MgAgCo₆ (No. 123) | ML-r²SCAN | transport spin polarisation: 70 %
Y₂Ni₆AgO₁₂ (No. 198) | ML-r2SCAN+U | transport spin polarisation: 100 %
TlCr₄Co₃Rh (No. 215) | ML-r²SCAN | transport spin polarisation: 23 %
Sc8CoPd2 (C2/m) | ML-r²SCAN | transport spin polarisation: 11 %
Nb₆FeO (No. 65) | ML-r²SCAN | transport spin polarisation: -1 %
V₆Rh₅Pd (No. 6) | ML-r²SCAN | transport spin polarisation: -2 %
Cs₃MnCoNi₃ (No. 107) | ML-r²SCAN | transport spin polarisation: 27 %
Hf2Al3Ni2As8Ru3 (P3m1) | ML-r²SCAN | transport spin polarisation: 0 %
Sc₈CoHf₂ (No. 12) | ML-r²SCAN | transport spin polarisation: 3 %
NaLi2Np2HgF12 (P4/mmm) | ML-r²SCAN | transport spin polarisation: 99 %
CNi₂Pt₈ (No. 12) | ML-r²SCAN | transport spin polarisation: 9 %
Hf3Mo (Fm-3m) | ML-r²SCAN | transport spin polarisation: 12 %
Y₇Ni₂S₂ (No. 44) | ML-r²SCAN | transport spin polarisation: 13 %
Mn₆TlVCu₁₂Ir₄ (No. 156) | ML-r²SCAN | transport spin polarisation: 16 %
Fe2In (P-3m1) | ML-r²SCAN | transport spin polarisation: 76 %
Li₂CaAl₄Mo₃ (No. 59) | ML-r²SCAN | transport spin polarisation: 2 %